Surrogate-model predictions for real and hypothetical materials (not first-principles results).

formula; symmetry; functional; remark; predicted band gap [eV]
rhombohedral N6 Nd1 Pr1 W2; R3; ML-r2SCANh; 4f levels left out; 2.03
cubic Hf3 La1 N4; Pm-3m; ML-r²SCAN; -; 0.00
PtAuGe2; Pmmn; ML-r²SCAN; -; 0.00
orthorhombic Ag6 Al17 Au2 Ba6 V9; Immm; ML-r²SCAN; -; 0.00
rhombohedral Ba1 I14 Rb12; R-3; ML-r²SCAN; -; 4.40
tetragonal La4 Sc15 Y1; P4/mmm; ML-r²SCAN; -; 0.00
orthorhombic Ni6 O30 Ti4 V5; Cmc21; ML-r²SCAN; -; 0.00
Ta3Al8VCo24; C2/c; ML-r²SCAN; -; 0.00